Output of a DFT surrogate for known or invented materials (not simulated directly).

When a film of Re(0001) on ThO<sub>2</sub>(110) is calculated with ML-r2SCAN+rVV10 (remark: this method failed a lab check), the work of interfacial separation per unit area is 1.23 J/m^2. We ran ML-HSE06 on Li6Mn7Bi2O20 (R3) and found that its estimated band gap is 2.57 eV. We ran ML-r²SCAN on a dilute Cu solute in Au (Fm-3m) and found that its solution energy relative to the elemental solute is 0.02 eV. When Sn in Au at 400 K is calculated with ML-r²SCAN, the free energy of solute segregation to grain boundaries is -0.36 eV. We ran ML-r²SCAN on Ir on amorphous HfSiO4 (remark: a learned potential made the glass) and found that its ideal work of separation with unrelaxed surfaces is 0.90 J/m^2. When amorphous Nb–As–Se (41 at.% Nb, 14 at.% As and 45 at.% Se) is calculated with ML-r2SCAN+rVV10 (remark: a learned potential made the glass), the modulus of elasticity in tension is 60 GPa. When a Sr-for-Li substitution in CsLiF<sub>2</sub> (cesium lithium fluoride) (C2/c) (growth conditions giving the lowest defect formation energy) is calculated with ML-r2SCAN with HSE06 band edges (remark: further charges may be stable), the defect formation energy E^f for a mid-gap Fermi level is -0.48 eV. We ran ML-r2SCAN+rVV10 on the (01-12) facet of Cd<sub>2</sub>Sn<sub>2</sub>Sb<sub>3</sub> (cadmium tin antimonide) (R-3m) and found that its surface energy σ is 0.53 J/m^2. We ran ML-r2SCAN+rVV10 on CeSCl (Pnma) and found that its formation enthalpy is -2.61 eV atom⁻¹. We ran ML-HSE06 + SOC on the MgSe<sub>0.9375</sub>Te<sub>0.0625</sub>/Cd<sub>0.1875</sub>Mg<sub>0.8125</sub>S<sub>0.25</sub>Se<sub>0.75</sub> heterojunction grown on GaSb(110) (remark: this method failed a lab check) and found that its E<sub>c</sub>(second layer) - E<sub>c</sub>(first layer) is -0.31 eV. We ran ML-r2SCAN+rVV10 on P<sub>13</sub>H<sub>14</sub>Cl<sub>2</sub>GeN<sub>2</sub> (Imm2) and found that its average electron effective mass is 3.4 m0. We ran ML-r2SCAN+rVV10 on amorphous Si7Se93 (remark: a learned potential made the glass) and found that its modulus of elasticity in tension is 11.4 GPa. When a CaMgC<sub>2</sub>O<sub>6</sub>(21-34)/Si(100) junction, lattice match 4 is calculated with ML-r2SCAN+rVV10 with HSE06 band edges, the E<sub>v</sub>(film) - E<sub>v</sub>(substrate) is -4.44 eV. When crystalline Mo3Ru on amorphous HfO2 with 7 O/nm² between them is calculated with ML-r²SCAN (remark: a learned potential made the glass), the ideal work of separation with unrelaxed surfaces is 2.63 J/m^2. When interstitial Fe in FePO<sub>4</sub> (P3<sub>1</sub>21) (growth conditions giving the lowest defect formation energy) is calculated with ML-r2SCAN with HSE06 band edges (remark: further charges may be stable), the defect formation energy E^f for a mid-gap Fermi level is 1.64 eV. We ran ML-r²SCAN on Y<sub>3</sub>Cd<sub>3</sub>GePd<sub>3</sub>Rh<sub>5</sub> (C2/m) and found that its formation enthalpy is -0.65 eV atom⁻¹. When a Pm-for-Ga substitution in AgHgGaTe<sub>3</sub> (silver mercury gallium telluride) (Cm) is calculated with ML-HSE06 (remark: further charges may be stable; 4f levels left out), the donor level (+1/0) above E<sub>v</sub> is 0.01 eV. We ran ML-r²SCAN on the (001) facet of CoNi<sub>6</sub>Ba intermetallic (P4/mmm) and found that its surface energy σ is 0.56 J/m^2. When HfZr intermetallic (Cmcm) is calculated with ML-r²SCAN, the direction-averaged coefficient of linear thermal expansion (CLTE) at 300 K is 6.8 ppm/°C. When a XeF<sub>2</sub>(101)/cubic CdSe(110) junction is calculated with ML-r2SCAN+rVV10 with HSE06 band edges, the E<sub>v</sub>(film) - E<sub>v</sub>(substrate) is -2.09 eV. We ran ML-DD-RSH-CAM on N on Se's site in Cu2CdSnSe2S2 (Fmm2) (remark: further charges may be stable) and found that its acceptor ionization energy (0/-1) is 0.78 eV. We ran ML-HSE06 + SOC on AlP/In0.125Al0.125Ga0.75P on GaAs(001) (remark: this method failed a lab check) and found that its E<sub>v</sub>(first layer) - E<sub>v</sub>(second layer) is -0.49 eV. When the (001) facet of Ge<sub>3</sub>P<sub>4</sub> (I-42m) is calculated with ML-r²SCAN, the VBM depth below vacuum is 5.31 eV. When GdPdMn intermetallic (P-62m) is calculated with ML-r²SCAN, the ħω_p is 2.44 eV.